| Formula | Theory | Work per unit area to rigidly separate the interface [J m-2] |
|---|---|---|
| single-layer WSSe (S side down) contacted by V(110) | ML-r2SCAN+rVV10 | 1.90 |
| monolayer Bi2Se3 on TiC(100) | ML-r2SCAN+rVV10 | 0.43 |
| monolayer PbI2 on Cd(0001) | ML-r2SCAN+rVV10 | 0.26 |
| single-layer GaSe contacted by Au(111) | ML-r2SCAN+rVV10 | 0.50 |
| single-layer phosphorene contacted by RhTe2 | ML-r2SCAN+rVV10 | 0.34 |
| single-layer ZrS3 contacted by Mg(0001) | ML-r2SCAN+rVV10 | 2.63 |
| monolayer GeSe on Sb(01-12) | ML-r2SCAN+rVV10 | 0.43 |
| single-layer PtSe2 contacted by PtTe | ML-r2SCAN+rVV10 | 0.35 |
| single-layer WSSe (S side down) contacted by Al(110) | ML-r2SCAN+rVV10 | 0.59 |
| single-layer PtTe2 contacted by Sb(01-12) | ML-r2SCAN+rVV10 | 0.41 |
| single-layer GaTe contacted by Ag(110) | ML-r2SCAN+rVV10 | 0.64 |
| single-layer PtSe2 contacted by NiSi2(111) | ML-r2SCAN+rVV10 | 0.72 |
| single-layer GeSe contacted by Re(0001) | ML-r2SCAN+rVV10 | 2.69 |
| single-layer HfSe2 contacted by IrO2(110) | ML-r2SCAN+rVV10 | 0.39 |
| monolayer TiS3 on TaC(100) | ML-r2SCAN+rVV10 | 0.99 |
| monolayer InSe on HfSiS | ML-r2SCAN+rVV10 | 0.30 |
| single-layer HfS2 contacted by Td-WTe2 | ML-r2SCAN+rVV10 | 0.25 |
| monolayer PdSe2 on Al(111) | ML-r2SCAN+rVV10 | 2.28 |
| single-layer phosphorene contacted by Pt3Sn(111) | ML-r2SCAN+rVV10 | 2.09 |
| single-layer Sb2Te3 contacted by Pd(100) | ML-r2SCAN+rVV10 | 2.36 |
| single-layer MoSSe (Se side down) contacted by Cu3Au(111) | ML-r2SCAN+rVV10 | 0.75 |
| single-layer BiOCl contacted by PtTe | ML-r2SCAN+rVV10 | 0.23 |
| single-layer BiOI contacted by 1T-TaS2 | ML-r2SCAN+rVV10 | 0.25 |
| single-layer GaTe contacted by RhTe2 | ML-r2SCAN+rVV10 | 0.28 |
| monolayer SnS2 on 1T-TaSe2 | ML-r2SCAN+rVV10 | 0.24 |
| single-layer WSi2N4 contacted by NbN(100) | ML-r2SCAN+rVV10 | 0.57 |
| single-layer MoSSe (S side down) contacted by Al(100) | ML-r2SCAN+rVV10 | 0.49 |
| single-layer BiOBr contacted by Ti(0001) | ML-r2SCAN+rVV10 | 2.52 |
| single-layer SnO contacted by Au(110) | ML-r2SCAN+rVV10 | 1.25 |
| single-layer phosphorene contacted by Y(0001) | ML-r2SCAN+rVV10 | 3.87 |
| single-layer SnS contacted by Al(100) | ML-r2SCAN+rVV10 | 0.50 |
| single-layer HfSe2 contacted by Ru(0001) | ML-r2SCAN+rVV10 | 1.37 |